Estimated by a model fitted to DFT

[estimated r2SCAN+rVV10] P63/mmc AuSn(10-11) deposited on P42/mnm IrO2(110): W_sep = 2.3 J/m^2
[estimated r2SCAN+rVV10] I4/mmm NbGa3(112) deposited on R-3c NaNO3(10-14) (remark: this method failed a lab check: work of separation): W_sep = 0.5 J/m^2
[estimated r2SCAN+rVV10] Bi(0001) on Sr2TiO4(001) (K2NiF4 structure) (remark: this method failed a lab check: a work of adhesion's change between two substrates): W_sep = 0.4 J/m^2
[estimated r2SCAN+rVV10] Pm-3m TiTc(110) deposited on Pna21 ZnCl2(010) (remark: this method failed a lab check: work of separation): W_sep = 1.5 J/m^2
[estimated r2SCAN+rVV10] R-3c Zr3O(0001) on Pm-3m Ni3Ge(111): W_sep = 4.4 J/m^2
[estimated r2SCAN+rVV10] CoAl(110) deposited on InTaO4(010) (remark: this method failed a lab check: a work of adhesion's change between two substrates): W_sep = 1.8 J/m^2
[estimated r2SCAN+rVV10] Pm-3m NbIr3(111) deposited on P213 RhSi(100): W_sep = 4.2 J/m^2
[estimated r2SCAN+rVV10] P6/mmm TaB2(10-11) deposited on P63/mmc SrAgP(0001) (remark: this method failed a lab check: work of separation): W_sep = 1.5 J/m^2
[estimated r2SCAN+rVV10] Pmn21 AgCd2GaS4(010) deposited on Fm-3m PbTe(111): W_sep = 0.3 J/m^2
[estimated r2SCAN+rVV10] Fm-3m AcH2(111) on I4/mmm Pt2Si(112): W_sep = 2.5 J/m^2
[estimated r2SCAN+rVV10] P4/mmm FePd(101) on Fm-3m Au(111): W_sep = 2.8 J/m^2
[estimated r2SCAN+rVV10] I41md NbP(001) deposited on I-42d CdSnP2(100) (remark: this method failed a lab check: work of separation): W_sep = 2.6 J/m^2